Learned estimates of DFT results for known or invented materials (not calculations):

Li2(NH3)Te (P3m1, no. 156), (11-22)-oriented surface
functional: ML-r2SCAN
ionization potential (IP): 4.27 eV

Nd3Se2Br5 (Pnma, no. 62), (201)-oriented surface
functional: ML-r2SCAN+rVV10
remark: 4f levels left out
ionization potential (IP): 6.32 eV

PN9S (P21/c, no. 14), (010)-oriented surface
functional: ML-r2SCAN
ionization potential (IP): 7.17 eV

Ba3MoN4 (Pbca, no. 61), (021)-oriented surface
functional: ML-r2SCAN
ionization potential (IP): 2.33 eV